Approximate values: calculated results with some random noise added.

In the case of a Σ11(113) grain boundary in copper with sulfur replacing the host atom at the small-volume site, the segregation energy per point defect from approximate r²SCAN (VASP, on a learned potential's structure, cutoff ev: 450, mesh ang: 32) is about 0.05 eV.
The approximate r²SCAN (VASP, on a learned potential's structure, coarse mesh, grain ang: 14, relaxed ang: 10) prediction for the segregation energy per point defect of the Ru (10-15) GB co-doped with S (interstitial position 3) and O (large-volume substitutional position) is -1.1 eV.
For a Σ3(112) grain boundary in Mo with O for its roomy atom, in a 2-fold cell, the segregation energy per point defect expected from approximate r²SCAN (Ansatz, relaxing) is about 0.2 eV.
Using approximate r²SCAN (Ansatz, relaxing), we find that the segregation energy per point defect for a Σ9(221) grain boundary in Cu with C at interstitial sites 1 and 3, O at the loose substitutional site and S at the tight substitutional site is -0.67 eV.
In this work, the segregation energy per point defect for a (10-14) GB in Ru (configuration 2) with interstitial O at site 2 at the approximate LDA (VASP, on a learned potential's structure, mesh ang: 32) level is -2.34 eV.
Note on a Σ5(210) grain boundary in molybdenum with carbon replacing the host atom at the small-volume site: segregation energy per point defect with approximate r²SCAN (Ansatz, on a learned potential's structure, mesh ang: 32) is -2.4 eV.
With exchange and correlation described by approximate r²SCAN (Ansatz, on a learned potential's structure, mesh ang: 32), the segregation energy per point defect for the second configuration of the Cu Σ5(310) GB with interstitial C at site 2 is about -0.35 eV.
The value we adopt for the approximate r²SCAN (Ansatz, on a learned potential's structure, mesh ang: 24, spin orbit: True) segregation energy per point defect of a Σ = 3 (112) boundary in tungsten with Si_W at the site of large free volume is -0.4 eV.
For the segregation energy per point defect of the Rh Σ3(112) GB with S (site 1) and Cl (site 3) interstitials, approximate r²SCAN (VASP, on a learned potential's structure, cutoff ev: 450, mesh ang: 32, semicore: True) yields -1.41 eV.
In this work, the segregation energy per point defect for a (10-14) GB in Ru (configuration 2) with interstitial S at site 3 at the approximate DFT-r2SCAN level is -2.97 eV.
Q: What is the approximate r²SCAN (Ansatz, on a learned potential's structure, grain ang: 15, mesh ang: 32, relaxed ang: 10) segregation energy per point defect for a Σ3(111) grain boundary in Mo with O in hole 1 and S in hole 3 and its roomy atom taken out and S for its tight atom? A: -1.6 eV.
For the S-doped Cu Σ11(113) grain boundary with one loose-site substitution per 2-fold cell, the approximate DFT-r2SCAN segregation energy per point defect is 0.1 eV.
The short answer is that the approximate r²SCAN (Ansatz, on a learned potential's structure, grain ang: 16, mesh ang: 32, relaxed ang: 11) segregation energy per point defect for a Σ19(331) boundary in rhodium with fluorine replacing the host atom at the spacious site is -2.44 eV.
This section concerns the Mo Σ27(552) GB with S segregated to interstitial position 1, whose segregation energy per point defect in approximate r²SCAN (VASP, on a learned potential's structure, cutoff ev: 450, mesh ang: 32, semicore: True) is -2.64 eV.
Approximate r²SCAN (Ansatz, on a learned potential's structure, mesh ang: 32) puts the segregation energy per point defect for a (10-15) grain boundary in Ru with C in hole 1 and C in hole 2 and S for its roomy atom at -1.3 eV.
Approximate r²SCAN (VASP, on a learned potential's structure, coarse mesh) | Σ7(123) Mo GB (form 2) + C_i (site 1) + C_Mo (tight site) | segregation energy per point defect | -1.5 eV
When a (10-14) grain boundary in ruthenium doped substitutionally with fluorine at the site of small local atomic volume is treated with approximate DFT-r2SCAN, the segregation energy per point defect is about -2.70 eV.
